Approximate values: calculated results with some random noise added.

The separation work obtained with approximate r2SCAN+rVV10 for the Hf(10-11)/GaAs(110) interface (remark: this method failed a lab check: work of separation) is 2.60 J m⁻².
Approximate r2SCAN+rVV10 puts the separation work for the AlInP<sub>2</sub>(100) [zincblende (110)]/Sb<sub>2</sub>Te<sub>2</sub>Se(0001) interface at about 0.6 J m⁻².
When the InGaO<sub>3</sub>(11-20)/PtAs<sub>2</sub>(100) interface is treated with approximate r2SCAN+rVV10, the separation work is about 1.90 J m⁻².
The value we adopt for the approximate r2SCAN+rVV10 separation work of the Cu(100)/SrBi<sub>2</sub>Ta<sub>2</sub>O<sub>9</sub>(100) interface (remark: this method failed a lab check: work of separation) is about 1.26 J m⁻².
As for the PbSe(100)/Zr<sub>2</sub>N<sub>2</sub>S(0001) interface, the separation work with approximate r2SCAN+rVV10 comes out at 0.80 J m⁻².
The approximate r2SCAN+rVV10 value of the separation work for the PtSe<sub>2</sub>(0001)/HfSi<sub>2</sub>(001) interface is 0.7 J m⁻².
Going by approximate r2SCAN+rVV10, the separation work for P4/mmm MnIr(112) on Fm-3m Mg2Sn(110) (remark: this method failed a lab check: work of separation) should be 3.0 J m⁻².
Checked the approximate r2SCAN+rVV10 separation work for the Ni<sub>2</sub>Si(001)/LaCuOSe(100) interface (remark: this method failed a lab check: work of separation) and got about 1.8 J m⁻².
When the LaCuO<sub>3</sub>(01-12)/tetragonal BaTiO<sub>3</sub>(110) interface (remark: this method failed a lab check: work of separation) is treated with approximate r2SCAN+rVV10, the separation work is 1.70 J m⁻².
System: a film of V(110) on Ti-terminated Ti<sub>2</sub>SC(0001); functional: approximate r2SCAN+rVV10; ideal work of separation (W<sub>sep</sub>): 4.96 J m⁻².
For Co(0001) on B-ended Mo2B(001) (CuAl2 structure) (remark: this method failed its lab check), the ideal work of separation (W<sub>sep</sub>) at the approximate r2SCAN+rVV10 level of theory is about 5.21 J m⁻².
